Calculated results with some random noise added

approximate HSE06 run on monoclinic HfO2 (P21/c), first-neighbour pair formed by an extra Cu atom between lattice sites and Mg occupying one Hf site finished: ε(0/-1) above the valence band maximum = 3.3 eV
approximate HSE06 run on Al2O3, Pd(i), q = +2, corundum, unpaired electrons: 2 (remark: If the spin changes on the way, to 0 unpaired electrons, the barrier in r2SCAN could be as low as 2.42 eV; If the spin changes on the way, to 0 unpaired electrons, the barrier in HSE06 could be as low as 2.41 eV) finished: migration barrier (in all three dimensions) = 3.03 eV
approximate HSE06 run on 4H-SiC, substitutional N on the C site and substitutional Be on the Si site on neighbouring sites finished: binding energy at E_F = mid-gap = 2.18 eV
approximate HSE06 run on Si-I, interstitial Si finished: +2/0 charge-state transition energy above the VBM = 0.39 eV
approximate r2SCAN run on ZrO2 (P21/c), Pd atom at an interstitial site carrying total charge +2, monoclinic finished: migration barrier (within the (1 0 0) plane) = 3.7 eV
approximate HSE06 run on wurtzite GaN, B on Ga's site next to a vacancy of Ga (remark: B_Ga–v_Ga can rearrange into a lower defect) finished: transition level for 0/-1 relative to the VBM = 0.86 eV
approximate HSE06 run on quartz (SiO2) (P3221), interstitial O directly beside a single Hf atom replacing Si (remark: Hf_Si–O_i(+1) is lower with its parts further apart) finished: +1/0 thermodynamic level (from VBM) = 0.67 eV
approximate HSE06 run on wurtzite AlN, Zr_Al substitutional defect paired with a single O atom replacing N at nearest-neighbour distance finished: transition level above valence band (0/-1) = 4.65 eV